# Surrogate-model predictions for possibly hypothetical materials

hexagonal TaV<sub>7</sub>Cr<sub>6</sub>Ni<sub>4</sub> [P-6, hexagonal]
functional: ML-r2SCAN
spin polarisation of the current: -6 %

hexagonal Ni<sub>2</sub>AuAl<sub>3</sub> [P6<sub>3</sub>/mmc, hexagonal]
functional: ML-r2SCAN
spin polarisation of the current: 20 %

Mn2RuPd9 [P4/mmm]
functional: ML-r2SCAN
spin polarisation of the current: 31 %

monoclinic Fe<sub>4</sub>CoAg [C2/m, monoclinic]
functional: ML-r2SCAN
spin polarisation of the current: 78 %

cubic PdVBaSi [F-43m, cubic]
functional: ML-r2SCAN
spin polarisation of the current: 1 %

cubic YAl<sub>3</sub>ZnNi<sub>3</sub> [Fd-3m, cubic]
functional: ML-r2SCAN
spin polarisation of the current: 16 %

VCu4Si7 [P6422]
functional: ML-r2SCAN
spin polarisation of the current: -3 %

rhombohedral CsV<sub>8</sub>Zn<sub>4</sub>Fe<sub>4</sub>C<sub>11</sub> [R3m, rhombohedral]
functional: ML-r2SCAN
spin polarisation of the current: -3 %